Task: estimate the ML-HSE06 result for rhombohedral Ba₃CuIrO₆ [R3̄c].
Answer: electronic permittivity 4.88

Q: What does ML-r²SCAN and HSE06 give for rhombohedral PrRhS₃ [R3̄]?
A: The electronic permittivity is 10.0.

Task: estimate the ML-r²SCANh result for cubic KFeCo₅SbS₁₁ [F4̄3m].
Answer: electronic permittivity 11.5

Task: estimate the ML-r²SCAN+U and HSE06 result for HgMnF6 [P63/m].
Answer: electronic permittivity 2.81

Task: estimate the ML-HSE06+D3 result for hexagonal W₇Se₆S₈ [P6̄2c].
Answer: electronic permittivity 10.6

Task: estimate the ML-HSE06 result for InCrO3 [Pnma].
Answer: electronic permittivity 4.97

Task: estimate the ML-HSE06 result for orthorhombic Th₂Zn₂Se₃O₃ [Pmn2₁].
Answer: electronic permittivity 5.94

Task: estimate the ML-r2SCAN result for tetragonal CaZn₂F₆ [P4₂/mnm].
Answer: electronic permittivity 2.28